Approximate values from a learned model for possibly hypothetical materials

Ba$_8$PtSi$_2$O$_{14}$ in C2/m; ML-r2SCAN meta-GGA (remark: without LO-TO splitting); highest optical phonon frequency at Γ 916 1/cm
ordered Ba$_{0.75}$Ca$_{0.25}$O in Cmmm; ML-r2SCAN meta-GGA (remark: without LO-TO splitting); highest optical phonon frequency at Γ 413 1/cm
Sc$_2$(AlH$_4$)(NH$_2$) in P2$_1$3; ML-r2SCAN meta-GGA (remark: without LO-TO splitting); highest optical phonon frequency at Γ 1890 1/cm
Rb$_2$GeI$_2$Br$_4$ in I4/mmm; ML-r2SCAN+rVV10 (remark: without LO-TO splitting); highest optical phonon frequency at Γ 234 1/cm
Ag$_2$Pt$_5$Se$_2$S$_6$ in P2$_1$2$_1$2; ML-r2SCAN+rVV10 (remark: without LO-TO splitting); highest optical phonon frequency at Γ 407 1/cm
FeCoP in Pnma; ML-r2SCAN meta-GGA (remark: without LO-TO splitting); highest optical phonon frequency at Γ 450 1/cm
Rb5Al(AsO4)2F2 in P-3; ML-r2SCAN meta-GGA (remark: without LO-TO splitting); highest optical phonon frequency at Γ 917 1/cm
Be$_8$GeSi$_2$As$_2$Se$_7$ in Pmn2$_1$; ML-r2SCAN meta-GGA (remark: without LO-TO splitting); highest optical phonon frequency at Γ 617 1/cm
Pr$_4$TaSb$_3$O$_{16}$ in Pbcn; ML-r2SCAN+U (remark: without LO-TO splitting); highest optical phonon frequency at Γ 811 1/cm
Cu$_3$Te$_2$S in P$\bar{4}$m2; ML-r2SCAN+rVV10 (remark: without LO-TO splitting); highest optical phonon frequency at Γ 294 1/cm
SnSi$_2$P$_4$ in I$\bar{4}$2m; ML-r2SCAN meta-GGA (remark: without LO-TO splitting); highest optical phonon frequency at Γ 486 1/cm
Be$_2$GaSNO in Cm; ML-r2SCAN meta-GGA (remark: without LO-TO splitting); highest optical phonon frequency at Γ 862 1/cm
GeO in P2$_1$/m; ML-r2SCAN+rVV10 (remark: without LO-TO splitting); highest optical phonon frequency at Γ 611 1/cm
Cu6Re2Te3O22 in I-4; ML-PBEsol+U (remark: without LO-TO splitting); highest optical phonon frequency at Γ 877 1/cm
Ni$_2$Mn$_3$O$_8$ in Pmn2$_1$; ML-r2SCAN meta-GGA (remark: without LO-TO splitting); highest optical phonon frequency at Γ 714 1/cm
Mg2CN2 in I4/mmm; ML-r2SCAN meta-GGA (remark: without LO-TO splitting); highest optical phonon frequency at Γ 2228 1/cm
Gd7ScCr12O48 in R3; ML-HSE06 hybrid DFT (remark: without LO-TO splitting); highest optical phonon frequency at Γ 1063 1/cm
Ge$_2$Se$_5$ in I4$_1$cd; ML-r2SCAN+rVV10 (remark: without LO-TO splitting); highest optical phonon frequency at Γ 327 1/cm
MgBeSe$_2$ in R$\bar{3}$; ML-HSEsol (remark: without LO-TO splitting); highest optical phonon frequency at Γ 549 1/cm
Sr2Ta2O7 in C2/m; ML-r2SCAN meta-GGA (remark: without LO-TO splitting); highest optical phonon frequency at Γ 901 1/cm
MgMnO$_2$ in P4$_2$/mnm; ML-r2SCAN+U (remark: without LO-TO splitting); highest optical phonon frequency at Γ 551 1/cm
Ag16Hg8Ge7RuO32 in P1; ML-r2SCAN meta-GGA (remark: without LO-TO splitting); highest optical phonon frequency at Γ 776 1/cm
SmNi3Al4O12 in Im-3; ML-r2SCAN meta-GGA (remark: without LO-TO splitting); highest optical phonon frequency at Γ 729 1/cm
PtRh$_2$GeO$_6$ in R3; ML-r2SCAN meta-GGA (remark: without LO-TO splitting); highest optical phonon frequency at Γ 663 1/cm